## amorphous As76In24 oxide
ML-r²SCAN results
remark: a learned potential made the glass
low-frequency dielectric constant: 9.8

## B2O3–SiO2–Al2O3 glass (45.5 mol% B2O3, 50.7 mol% SiO2, 3.7 mol% Al2O3)
ML-r²SCAN results
remark: a learned potential made the glass
low-frequency dielectric constant: 3.64

## amorphous Si81Y11B8 oxynitride with 41% N
ML-r²SCAN results
remark: a learned potential made the glass
low-frequency dielectric constant: 7.08

## amorphous Ge12Sb23Se65
ML-r²SCAN results
remark: a learned potential made the glass
low-frequency dielectric constant: 16.2

## SiO2–BaO–Al2O3 glass (64.1 mol% SiO2, 27.2 mol% BaO, 8.7 mol% Al2O3)
ML-r²SCAN results
remark: a learned potential made the glass
low-frequency dielectric constant: 7.6

## ZnO–Ga2O3–WO3 glass (67.8 mol% ZnO, 17 mol% Ga2O3, 15.2 mol% WO3)
ML-r²SCAN results
remark: a learned potential made the glass
low-frequency dielectric constant: 13.0

## SiO2–Y2O3 glass (84.4 mol% SiO2, 15.6 mol% Y2O3)
ML-r²SCAN results
remark: a learned potential made the glass
low-frequency dielectric constant: 7.06

## amorphous Al78B22 at 2.191 g/cm³
ML-r²SCAN results
remark: a learned potential made the glass
low-frequency dielectric constant: 16.8

## Al2O3–BaO–Ta2O5 glass (64.2 mol% Al2O3, 33.3 mol% BaO, 2.5 mol% Ta2O5)
ML-r²SCAN results
remark: a learned potential made the glass
low-frequency dielectric constant: 9.8

## Ga38Ta19Sb26Se17 glass (at.%)
ML-r²SCAN results
remark: a learned potential made the glass
low-frequency dielectric constant: 22.0

## SiO2–Al2O3–B2O3 glass (75 mol% SiO2, 21.9 mol% Al2O3, 3.1 mol% B2O3)
ML-r²SCAN results
remark: a learned potential made the glass
low-frequency dielectric constant: 4.81

## Nb30Te35Se35 glass (at.%)
ML-r²SCAN results
remark: a learned potential made the glass
low-frequency dielectric constant: 19.4

## Si54C25N17B4 glass (ρ = 2.497 g/cm³)
ML-r²SCAN results
remark: a learned potential made the glass
low-frequency dielectric constant: 13.2

## amorphous Hf91Ti9 oxide
ML-r²SCAN results
remark: a learned potential made the glass
low-frequency dielectric constant: 19.9

## amorphous Ti54Ge28La18 oxide
ML-r²SCAN results
remark: a learned potential made the glass
low-frequency dielectric constant: 19.7

## In2O3–SrO glass (69.5 mol% In2O3, 30.5 mol% SrO)
ML-r²SCAN results
remark: a learned potential made the glass
low-frequency dielectric constant: 15.1

## TeO2–Nb2O5 glass (67.5 mol% TeO2, 32.5 mol% Nb2O5)
ML-r²SCAN results
remark: a learned potential made the glass
low-frequency dielectric constant: 25.9

## La2O3–Ta2O5–Bi2O3 glass (62 mol% La2O3, 20 mol% Ta2O5, 18 mol% Bi2O3)
ML-r²SCAN results
remark: a learned potential made the glass
low-frequency dielectric constant: 24.4

## Al39Ta11Te50 glass (at.%)
ML-r²SCAN results
remark: a learned potential made the glass
low-frequency dielectric constant: 13.9

## SiO2–SnO2–GeO2 glass (84 mol% SiO2, 12 mol% SnO2, 4 mol% GeO2)
ML-r²SCAN results
remark: a learned potential made the glass
low-frequency dielectric constant: 4.58

## amorphous Si82Au18 oxynitride with 22% N
ML-r²SCAN results
remark: a learned potential made the glass
low-frequency dielectric constant: 6.01

## Ba35Si28As37 glass (at.%)
ML-r²SCAN results
remark: a learned potential made the glass
low-frequency dielectric constant: 16.4

## amorphous Al70Mo13Mg9B8 oxide
ML-r²SCAN results
remark: a learned potential made the glass
low-frequency dielectric constant: 9.3

## amorphous Hf66Mg18Al9Ta7 oxide
ML-r²SCAN results
remark: a learned potential made the glass
low-frequency dielectric constant: 17.4